Estimated by a model fitted to DFT

HfO2 (space group Pca21), As migration by the vacancy mechanism, polar orthorhombic, on O's site, paired with a vacancy of O, charge +1 / surrogate DFT-r2SCAN / migration barrier 2.04 eV